Estimates for ideal, clean interfaces

## Pm-3m RuAl(100) on I41/amd WB(001)
estimated r²SCAN+rVV10 results
ideal work of separation: 5.9 J/m²

## Au(100)/AgScSe2(0001) junction
estimated r²SCAN+rVV10 results
remark: this method failed a lab check: work of separation
ideal work of separation: 1.4 J/m²

## NiSi(111)/NiSb(10-11) junction
estimated r²SCAN+rVV10 results
ideal work of separation: 3.1 J/m²

## SiO2(100) [P4_12_12]/Ba3P14(010) junction
estimated r²SCAN+rVV10 results
ideal work of separation: 1.6 J/m²

## CuPd(110) on HfC(110) (rock salt structure)
estimated r²SCAN+rVV10 results
remark: this method has passed no lab check, and failed one on pairs that react
ideal work of separation: 4.2 J/m²

## P3121 BeF2(10-11) on Fm-3m ThO2(110)
estimated r²SCAN+rVV10 results
ideal work of separation: 1 J/m²

## PtS(101)/Zr3GeO8(001) junction
estimated r²SCAN+rVV10 results
ideal work of separation: 0.9 J/m²

## rock-salt NbN(100)/HfSiS(001) junction
estimated r²SCAN+rVV10 results
ideal work of separation: 1.1 J/m²

## Nb5Si3(101)/SnNb2O6(100) junction
estimated r²SCAN+rVV10 results
remark: this method failed a lab check: work of separation
ideal work of separation: 2.3 J/m²

## Pmmn Cu3Al(001) on I4/mmm VNi3(101)
estimated r²SCAN+rVV10 results
ideal work of separation: 4 J/m²

## Pnma Ru2Si(100) on I-4 Zr3Te(101)
estimated r²SCAN+rVV10 results
ideal work of separation: 4.2 J/m²

## LiPd(0001)/FeF2(101) junction
estimated r²SCAN+rVV10 results
remark: this method failed a lab check: work of separation
ideal work of separation: 2.5 J/m²

## Fm-3m ThGe(100) on Fm-3m ScS(100)
estimated r²SCAN+rVV10 results
ideal work of separation: 1 J/m²

## La2O2Se(01-11)/SrZnF4(101) junction
estimated r²SCAN+rVV10 results
ideal work of separation: 1.2 J/m²

## GdSb(100)/MoP(10-11) junction
estimated r²SCAN+rVV10 results
ideal work of separation: 2.7 J/m²

## polar orthorhombic ZrO2(100)/monoclinic BiVO4(010) junction
estimated r²SCAN+rVV10 results
ideal work of separation: 2.2 J/m²